These calculated values have been blurred a little, so none is exact

compound  case  functional  triple acceptor level (2−/3−) below Ec [eV]
4H-SiC  (Mg_{Si}–Al_{Si}) defect complex  approximate HSE06  1.31